ThBiBrOF$_4$ (#14) by ML-r²SCAN -> vibrational free energy (50 K) 40.6 meV/atom
ferric niobate (#12) by ML-r²SCAN+U -> vibrational free energy (50 K) 69.8 meV/atom
Zr$_2$S(PS$_4$)$_2$ (#12) by ML-r²SCAN -> vibrational free energy (50 K) 48.6 meV/atom
CsAu3S2 (P-3m1) by ML-r²SCAN+rVV10 -> vibrational free energy (50 K) 22.7 meV/atom